compound	symmetry	functional	room-temperature resistivity [μΩ-cm]
Ti3Zr2Si5B2	P1, no. 1	ML-DFT-PBEsol	28.8
V3BeHf6B6C	P-6m2, no. 187	ML-DFT (r2SCAN)	53